ML-r2SCAN+U gives orthorhombic TiSeO₄ [Cmcm] a bulk over shear modulus of 1.53.
ML-DFT (r2SCAN) predicts that La2MgNi4Y3 [P-4m2] has a bulk over shear modulus of 4.19.
ML-r2SCAN+rVV10 gives orthorhombic PdS₄ [Pmna] a bulk over shear modulus of 2.37.
ML-DFT (r2SCAN) predicts that orthorhombic Fr₃BiIr₂O₉ [I2₁2₁2₁] has a bulk over shear modulus of 2.17.
ML-DFT (r2SCAN) gives Hf6Ge [P1] a bulk over shear modulus of 1.99.
ML-DFT (r2SCAN) predicts that tetragonal Na₂CaV₄O₁₂ [P4/nbm] has a bulk over shear modulus of 1.69.
ML-DFT (r2SCAN) gives hexagonal Sr₆InAs₄Pt₆ [P6/mmm] a bulk over shear modulus of 2.28.
ML-DFT (r2SCAN) gives monoclinic Mg₁₆Hf₇ZrO₃₂ [P2₁] a bulk over shear modulus of 1.81.
ML-DFT (r2SCAN) predicts that monoclinic Cu₃NiS₈ [C2/m] has a bulk over shear modulus of 2.04.
ML-DFT (r2SCAN) predicts that hexagonal LaNi₆Si₄ [P6̄m2] has a bulk over shear modulus of 2.40.
ML-DFT (r2SCAN) gives orthorhombic Ce₂Ni₂Ga [Immm] a bulk over shear modulus of 3.13.
ML-DFT (r2SCAN) predicts that hexagonal Sr₂Ca₃Ga₅Ge₅ [P6̄m2] has a bulk over shear modulus of 1.38.
ML-r2SCAN+U gives monoclinic BVO(PO₄) [C2/c] a bulk over shear modulus of 1.78.
ML-DFT (r2SCAN) gives KAl13 [Fm-3c] a bulk over shear modulus of 1.82.
ML-r2SCAN+U predicts that tetragonal La₃Sn₂O₇ [I4/mmm] has a bulk over shear modulus of 2.80.
ML-DFT (r2SCAN) predicts that monoclinic La₄Zn₅Au₂ [P2/m] has a bulk over shear modulus of 3.76.
ML-r2SCAN+rVV10 gives SbInTe [P4/nmm] a bulk over shear modulus of 1.76.
ML-DFT (r2SCAN) gives tetragonal Li₃Zr₂Zn [P4/mmm] a bulk over shear modulus of 1.57.
ML-DFT (r2SCAN) predicts that tetragonal ErPd₂P₂ [I4/mmm] has a bulk over shear modulus of 2.75.
ML-DFT (r2SCAN) predicts that monoclinic Ti₃PtFe [C2/m] has a bulk over shear modulus of 2.54.
ML-DFT (r2SCAN) gives monoclinic Lu₈Sr₆Y [C2/m] a bulk over shear modulus of 1.53.
ML-DFT (r2SCAN) gives hexagonal Sc₂Ir₃Ni [P6₃/mmc] a bulk over shear modulus of 2.62.
ML-DFT (r2SCAN) gives orthorhombic Ti₃Ir₂CuGe₂Al [Amm2] a bulk over shear modulus of 2.11.
ML-DFT (r2SCAN) predicts that tetragonal BaMg₂GaIn [P4/mmm] has a bulk over shear modulus of 1.46.